Machine-learning estimates, not calculations

F-43m NiMnSb(100) on P4/nmm LaCuOSe(102) was studied in surrogate r²SCAN+rVV10 (remark: this method failed a lab check: work of separation), where its work of separation (WoS) equals 1.7 J/m2.